Rough figures, taken from calculations and perturbed at random

approximate HSE06 gives a complex of indium replacing a cadmium atom and indium replacing a cadmium atom in zinc-blende CdTe (F-43m) a binding energy for In_Cd(+1) + In_Cd(+1) + 2 e⁻ → In_Cd–In_Cd(0) of -0.42 eV.

approximate HSE06 gives interstitial F next to interstitial H in α-quartz SiO2 (remark: F_i can rearrange into a lower defect) a neutral-state association energy of 5.99 eV.

approximate HSE06 gives nitrogen in place of one oxygen atom next to titanium in place of one hafnium atom in polar orthorhombic HfO2 (remark: the host may rearrange around N_O–Ti_Hf(+5); the host may rearrange around N_O(+5); N_O(+5) may not be converged) a binding energy of the +5 complex of 1.72 eV.

approximate HSE06 predicts that Mg at a Ti site beside an Al_Ti substitution in rutile TiO2 (P42/mnm) (remark: sensitive to the host's soft mode; the host may rearrange around Al_Ti–Mg_Ti(+1)) has a stabilization energy of the pair in Al_Ti(+1) + Mg_Ti(0) → Al_Ti–Mg_Ti(+1) of 1.07 eV.

approximate HSE06 predicts that a nearest-neighbor pair of P in place of one In atom and a N atom occupying a P site in zinc-blende InP has a binding energy of the 0 complex of 0.8 eV.

approximate HSE06 predicts that F on O's site next to Hf on La's site in hexagonal La2O3 has a binding energy when E_F lies at the host's own trapped hole's level of 0.09 eV.

approximate HSE06 predicts that P on N's site next to P on N's site in wurtzite GaN has a binding energy with the Fermi level at mid-gap of -0.11 eV.

approximate HSE06 predicts that the O-on-C substitution and the H_i defect on neighbouring sites in 3C-SiC (F-43m) has a binding energy of the +1 complex of 1.74 eV.

approximate HSE06 gives a Si vacancy paired with a F atom at an interstitial site in diamond cubic Si a binding energy in the neutral charge state of 2.75 eV.

approximate HSE06 gives gallium in place of one hafnium atom paired with a magnesium atom occupying a hafnium site in HfZrO4 (Pc) (an ordered alloy) (remark: the host may rearrange around Ga_Hf–Mg_Hf(0); the host may rearrange around Mg_Hf(0)) an energy gain upon Ga_Hf(0) + Mg_Hf(0) → Ga_Hf–Mg_Hf(0) of 1.06 eV.

approximate HSE06 predicts that Hf substituting for Al next to Zn at an Al site in wurtzite AlN has a binding energy (positive if they attract) (Hf_Al(+1) + Zn_Al(0) → Hf_Al–Zn_Al(+1)) of -0.09 eV.

approximate HSE06 predicts that the Zr_In substitutional defect in the first coordination shell of a single N atom replacing O in bixbyite In2O3 (Ia-3) has a binding energy of the +2 complex of 0.33 eV.

approximate HSE06 predicts that the 1NN complex of one Be atom in place of a host Ga atom with the Li-on-Ga substitution in β-Ga2O3 (remark: the host may rearrange around Be_Ga–Li_Ga(+1)) has an energy lowering upon pairing, Be_Ga(0) + Li_Ga(+1) → Be_Ga–Li_Ga(+1) of 0.63 eV.

approximate HSE06 gives a complex of fluorine on the oxygen site and silicon in place of one gallium atom in crystalline InGaZnO4, with Ga and Zn ordered in rows a neutral binding energy of -0.12 eV.

approximate HSE06 gives the nearest-neighbour pair of F substituting for O and a single Zr atom replacing Y in bixbyite Y2O3 a binding energy (positive if they attract) (F_O(-1) + Zr_Y(-1) → F_O–Zr_Y(-2)) of -0.12 eV.

approximate HSE06 gives calcium in place of one aluminum atom next to a Ca_Al substitution in α-Al2O3 a binding energy (attraction positive) for Ca_Al(0) + Ca_Al(0) → Ca_Al–Ca_Al(0) of 0.35 eV.

approximate HSE06 predicts that a single Sn atom replacing C next to a single S atom replacing C in C (Fd-3m) (remark: S_C–Sn_C(-2) has rearranged away from the named sites; the host may rearrange around S_C–Sn_C(-2); S_C–Sn_C(-2) may not be converged) has a fixed-charge binding energy for S_C(-1) + Sn_C(0) + e⁻ → S_C–Sn_C(-2) of 2.02 eV.

approximate HSE06 gives Ga on the Sn sublattice with an empty O lattice site as its nearest neighbour in rutile SnO2 a binding energy with pair and constituents neutral of 3.48 eV.

approximate HSE06 gives Cl occupying one Se site immediately neighbouring the Se vacancy in 2H-WSe2 a binding energy (positive if they attract) (between neutral defects) of 1.08 eV.

approximate HSE06 predicts that a Si_Zn substitution beside F in place of one O atom in wurtzite ZnO (P63mc) has a Fermi-level-dependent binding energy at the conduction band's bottom of -1.39 eV.

approximate HSE06 gives the N_O-V_O complex in rhombohedral LaAlO3 (R-3c) a binding energy (positive if they attract) (N_O(-1) + v_O(+1) → N_O–v_O(0)) of 0.45 eV.

approximate HSE06 predicts that C on As's site next to interstitial H in zinc-blende BAs has a binding energy (positive if they attract) (C_As(-1) + H_i(+1) → C_As–H_i(0)) of 1.88 eV.

approximate HSE06 predicts that As on Ga's site next to N on As's site in ZB GaAs has a binding energy of the pair in charge state 0 of 1.07 eV.

approximate HSE06 predicts that the nearest-neighbour configuration of one P atom in place of a host S atom and one O atom in place of a host S atom in molybdenite (MoS2) (P63/mmc) has a binding energy with the Fermi level at mid-gap of 0.19 eV.